Machine-learning estimates, not calculations

Crystal	Method	Remark	Result
trigonal Ag2F(10-10) on tetragonal Pd4Se(100)	surrogate r2SCAN+rVV10	-	work of separation (WoS) 2 J/m²
L12 VIr3(100) on tetragonal Cr5B3(101)	surrogate r2SCAN+rVV10	-	work of separation (WoS) 6.3 J/m²
I4/mcm Zr2Si(001) on P42/mnm MgSb2O6(100)	surrogate r2SCAN+rVV10	this method failed a lab check: work of separation	work of separation (WoS) 5 J/m²
cubic NdSe(100) on rock-salt ThSe(100)	surrogate r2SCAN+rVV10	-	work of separation (WoS) 1.5 J/m²
rhombohedral NiS(02-21) on cubic Si(110)	surrogate r2SCAN+rVV10	this method failed a lab check: work of separation	work of separation (WoS) 2.1 J/m²
C49-type HfSi2(101) with an Os(0001) overlayer	surrogate r2SCAN+rVV10	this method has passed no lab check, and failed one on pairs that react	interfacial cleavage energy 4 J/m²
γ′-Cu3Al(021) on tetragonal AuI(001)	surrogate r2SCAN+rVV10	this method failed a lab check: work of separation	work of separation (WoS) 0.5 J/m²
spinel ZnCr2O4(110) on orthorhombic LaYO3(100)	surrogate r2SCAN+rVV10	-	work of separation (WoS) 2.7 J/m²
fcc Au(111) on orthorhombic BaCO3(100)	surrogate r2SCAN+rVV10	this method failed a lab check: work of separation	work of separation (WoS) 0.6 J/m²
tetragonal Nb4O5(201) on rhombohedral RbLaO2(0001)	surrogate r2SCAN+rVV10	this method failed a lab check: work of separation	work of separation (WoS) 0.3 J/m²
hexagonal Hf5Si3(10-10) on orthorhombic Ru5Si3(010)	surrogate r2SCAN+rVV10	-	work of separation (WoS) 4.8 J/m²
TiSi2(010) [Cmcm] on orthorhombic Ca2Sn(100)	surrogate r2SCAN+rVV10	this method failed a lab check: work of separation	work of separation (WoS) 1.4 J/m²